A fitted model's guesses for real and hypothetical materials (not first-principles results)

compound; space group; functional; bulk modulus B_0 [GPa]
V6AlN; Pm-3; ML-r²SCAN; 206
LaLu₅N₆; C2/m; ML-r²SCAN; 176